Estimates for ideal, clean interfaces

P-62m TaN(10-10)/Pm-3m LaPd3(111) interface | surrogate r2SCAN+rVV10 | ideal work of separation (W_sep) 3.69 J/m^2
Pm-3m VTc(100)/R-3m HgIn(10-14) interface | surrogate r2SCAN+rVV10 | ideal work of separation (W_sep) 3.02 J/m^2
K(110)–CeO2(110) (fluorite structure) interface | surrogate r2SCAN+rVV10 (remark: this method failed a lab check: a work of adhesion's change between two substrates) | separation work 0.95 J/m^2
P63/mmc Ru(10-10)/R-3m SrCN2(11-20) interface | surrogate r2SCAN+rVV10 (remark: this method failed a lab check: work of separation) | ideal work of separation (W_sep) 1.25 J/m^2
Fm-3m Al(100)/Fm-3m Ni(110) interface | surrogate r2SCAN+rVV10 | ideal work of separation (W_sep) 4.66 J/m^2
Im-3m Mo(110) on Fm-3m Rb2PtCl6(100) | surrogate r2SCAN+rVV10 (remark: this method failed a lab check: work of separation) | ideal work of separation (W_sep) 0.62 J/m^2
P4/mmm CuAu(110) on F-43m BP(110) | surrogate r2SCAN+rVV10 (remark: this method failed a lab check: work of separation) | ideal work of separation (W_sep) 2.14 J/m^2
Fm-3m Th(111) on Pnma Sr2Ge(100) | surrogate r2SCAN+rVV10 (remark: this method failed a lab check: work of separation) | ideal work of separation (W_sep) 0.95 J/m^2